Approximate values: calculated results with some random noise added.

According to approximate HSE06, the E(2-/0) - E_VBM for Si on B's site next to Si on B's site in h-BN (P63/mmc) (remark: Si_B–Si_B(-2) has rearranged away from the named sites) equals about 4.76 eV.
Evaluating the binding energy E_b for (C(Al)–Zr(Al)) (q = 0) from C(Al) (q = -1) + Zr(Al) (q = +1) (> 0 is attractive) for a defect pair of substitutional Zr on the Al site and substitutional C on the Al site in sapphire (Al2O3) (remark: C_Al–Zr_Al(0) has rearranged away from the named sites) with approximate HSE06 gives about 1.9 eV.
For the impurity energy on the As sublattice in the first atomic plane of GaAs, referenced to the principal interfacial site for As- or P-site C at the In0.5Ga0.5P-on-GaAs(001) interface (1.56 x 10^14 cm^-2), the approximate r2SCAN value is -0.05 eV.
The value we adopt for the approximate r²SCAN+rVV10 separation work of a Zn3Mo2O9(001) (P21/m)/Gd3NbO7(010) (Cmcm) junction is about 1.36 J/m2.
The max. E_TS over solute jumps that approximate r2SCAN assigns to Cu migration by the vacancy mechanism in Rh (Fm-3m, fcc, on Rh's site, paired with a vacancy of Rh) is 0.88 eV.
Evaluating the binding energy E_b for (Ge(Si)–H(i)) (q = +1) from Ge(Si) (q = 0) + H(i) (q = +1) (> 0 is attractive) for Ge on Si's site next to interstitial H in beta-Si3N4 (P63/m) with approximate HSE06 gives 0.1 eV.
Based on approximate r²SCAN+rVV10, the separation work for a CuAlS2(110) (I-42d)/CaCO3(21-34) (R-3c) junction is estimated at 0.80 J/m2.
At the approximate HSE06 + spin-orbit coupling level, the change in electron barrier height (ΔΦ_B,n) for B substituting for Si in plane 3 (site 2, 4 Si neighbors) at the a-Ni0.50Si0.50/Si interface, sample 1 is about 0.53 eV.
Note that the approximate r2SCAN energy on the Ga site in the eighth atomic layer of In0.5Ga0.5P relative to the main interface site for an interfacial Sc impurity occupying the Al, Ga or In site in the In0.5Al0.5P-on-In0.5Ga0.5P(001) heterostructure (1.55 x 10^14 cm^-2) is 0.06 eV.
